VNbS2 (space group Pnma, #62)
functional: ML-r²SCAN
saturation magnetisation μ_0M_s: 0.00 T

FeGa2Zn2MnTa (space group Fm-3m, #225)
functional: ML-r²SCAN
saturation magnetisation μ_0M_s: 0.04 T

Ba2NiRh3 (space group R-3m)
functional: ML-r²SCAN
saturation magnetisation μ_0M_s: 0.05 T

ScMnFeAl (space group F-43m)
functional: ML-r²SCAN
saturation magnetisation μ_0M_s: 0.75 T

Ba4MnTi3(BSe3)8 (space group R-3c)
functional: ML-r2SCAN+rVV10
saturation magnetisation μ_0M_s: 0.03 T

Ru4NiTa3 (space group Pmmm, #47)
functional: ML-r²SCAN
saturation magnetisation μ_0M_s: 0.03 T

Mn4SiNi9C6 (space group P2221, #17)
functional: ML-r²SCAN
saturation magnetisation μ_0M_s: 0.01 T

Sr4MnCoNiB7N7SeS7Br3Cl3 (space group P3, #143)
functional: ML-r2SCAN+rVV10
saturation magnetisation μ_0M_s: 0.06 T

MnIr2O5 (space group Cc)
functional: ML-r2SCAN+U
saturation magnetisation μ_0M_s: 0.01 T

MgZrVCoIr2Bi3 (space group Pna21)
functional: ML-r²SCAN
saturation magnetisation μ_0M_s: 0.00 T

MnCa2B6O12 (space group Cc, #9)
functional: ML-r²SCAN
saturation magnetisation μ_0M_s: 0.02 T

OsTi15S32 (space group R-3m, #166)
functional: ML-r2SCANh
saturation magnetisation μ_0M_s: 0.02 T

Ir4Sc (space group Immm, #71)
functional: ML-r²SCAN
saturation magnetisation μ_0M_s: 0.04 T

CrFePt2O7 (space group P-1)
functional: ML-r2SCAN+U
saturation magnetisation μ_0M_s: 0.01 T

TiCeAsO (space group P4/nmm, #129)
functional: ML-r²SCAN
saturation magnetisation μ_0M_s: 0.16 T

PtRhMnGa (space group F-43m, #216)
functional: ML-r²SCAN
saturation magnetisation μ_0M_s: 0.96 T

Ga2Ni3GeSe4 (space group P63/mmc, #194)
functional: ML-r2SCAN+rVV10
saturation magnetisation μ_0M_s: 0.01 T

Cr3Ca2O5 (space group R-3m, #166)
functional: ML-r²SCAN
saturation magnetisation μ_0M_s: 0.00 T

TiCu4Sb2P2 (space group R-3)
functional: ML-r2SCAN+rVV10
saturation magnetisation μ_0M_s: 0.01 T

C22H30NiS4 (space group P-1)
functional: ML-r2SCAN+rVV10
saturation magnetisation μ_0M_s: 0.03 T

CdCu3Se4 (space group Pmn21, #31)
functional: ML-r²SCAN
saturation magnetisation μ_0M_s: 0.03 T

V3Eu3K2CsO12 (space group P4/mmm, #123)
functional: ML-r²SCAN
saturation magnetisation μ_0M_s: 0.77 T

GaMo2Sr2 (space group C2/m, #12)
functional: ML-r²SCAN
saturation magnetisation μ_0M_s: 0.02 T

CrOsTaO6 (space group P42nm)
functional: ML-r2SCAN+U
saturation magnetisation μ_0M_s: 0.01 T